Rough figures, taken from calculations and perturbed at random

approximate r2SCAN run on HfO2 (Pca21), B migration by the interstitial mechanism, polar orthorhombic, charge +3 finished: migration energy (Em) parallel to [0 0 1] = 0.75 eV